(110)-oriented Ca10Fe5O30Pa2Ta3 surface (C2, #5), from the bulk band edges; ML-r²SCAN+U; valence band maximum below the vacuum level: 4.83 eV
(11-20)-oriented AlO6PaPb2 surface (R3, #146), from the bulk band edges; ML-DFT-r2SCAN; valence band maximum below the vacuum level: 6.07 eV
(100)-oriented full-Heusler GeRu2Ti surface, from the bulk band edges; ML-DFT-r2SCAN; valence band maximum below the vacuum level: 2.97 eV
(10-2)-oriented Ag2CaCdF7 surface (P1, #1), from the bulk band edges; ML-DFT-r2SCAN; valence band maximum below the vacuum level: 6.77 eV
(201)-oriented magnesium zirconium trioxide surface (Pnma, #62), from the bulk band edges; ML-DFT-HSE06; valence band maximum below the vacuum level: 7.74 eV
(110)-oriented CuLuO3 surface (Pnma, #62), from the bulk band edges; ML-DFT-HSE06; valence band maximum below the vacuum level: 7.47 eV
(001)-oriented B2BiGaO6 surface (C2, #5), from the bulk band edges; ML-DFT-HSE06; valence band maximum below the vacuum level: 6.30 eV
C12H18CuN4O4 (P21), (20-1) surface, from the bulk band edges; ML-DFT-HSE06; valence band maximum below the vacuum level: 6.24 eV
(01-12)-oriented SeTeZn2 surface (P3m1, #156), from the bulk band edges; ML-r²SCAN+rVV10; valence band maximum below the vacuum level: 5.29 eV
(010)-oriented Ga2S3SeZn surface (P1, #1), from the bulk band edges; ML-DFT-HSE06; valence band maximum below the vacuum level: 7.01 eV
AlIrO3 (P63/mmc), (0001) surface, from the bulk band edges; ML-DFT-r2SCAN; valence band maximum below the vacuum level: 5.95 eV
(110)-oriented Al4MgP6Si surface (P-42_1m, #113), from the bulk band edges; ML-DFT-HSE06; valence band maximum below the vacuum level: 6.03 eV
(10-1)-oriented Ba3O14Se6Sr8W surface (P1, #1), from the bulk band edges; ML-DFT-r2SCAN; valence band maximum below the vacuum level: 3.37 eV
(10-12)-oriented tin(II) sulfide surface (P-31c, #163), from the bulk band edges; ML-DFT-HSE06; valence band maximum below the vacuum level: 4.56 eV
(10-2)-oriented Fe4Nb2O11 surface (P-1, #2), from the bulk band edges; ML-r²SCAN+U; valence band maximum below the vacuum level: 7.09 eV
(111)-oriented Ge4HfO10 surface (Pbcn, #60), from the bulk band edges; ML-DFT-r2SCAN; valence band maximum below the vacuum level: 8.01 eV